compound, symmetry, case, method, remark, result
Au(001) on a V-terminated V2AlC(0001) substrate, -, -, ML-r2SCAN+rVV10, this method failed a lab check, work of separation 4.33 J/m²
Sc2CoO4, Fd-3m, -, ML-r2SCAN+U, -, mean electron mass 1.59 m_e
Sc8P2RhSe9(103), Immm, -, ML-DFT-r2SCAN, -, surface energy 0.56 J/m2
Zn2SrN2, C2/m, -, ML-DFT-r2SCAN, -, electronic permittivity by r2SCAN 7.09
Ni2AlBP2O10, R-3c, -, ML-DFT-HSE06, -, predicted band gap 5.37 eV
HgCdS4, P21/c, -, ML-DFT-HSE06, -, electronic permittivity 6.57
IrRhRuNb, Pmmm, -, ML-DFT-r2SCAN, -, energy of formation -0.49 eV/atom
film of Ti3Ga on β-Ga2O3(001), -, -, ML-DFT-r2SCAN, -, interface energy -2.47 J/m²
Bi3SnAg2Be2S10, P-3m1, -, ML-DFT-r2SCAN, -, predicted band gap 0.00 eV
Sr2NO6H3, P-62m, -, ML-r2SCAN+rVV10, -, predicted band gap 3.22 eV
Y2K2As2O, I4/mmm, -, ML-DFT-HSE06, -, predicted band gap 1.05 eV
RhIn2O6, P42/mnm, -, ML-DFT-r2SCAN, without LO-TO splitting, top optical phonon 719 cm-1
Hf4O5, Pm, -, ML-r2SCAN+rVV10, -, predicted band gap 0.00 eV
a-Bi38.7Mg1.6O59.7, -, -, ML-r2SCAN+rVV10, a learned potential made the glass, Young's modulus 40.5 GPa
Ce3CN2, P-3m1, (01-12) surface, ML-RPBE, -, adsorption energy of N by RPBE -1.23 eV
SbKr3F11, P-1, -, ML-DFT-HSE06, -, electronic permittivity 2.26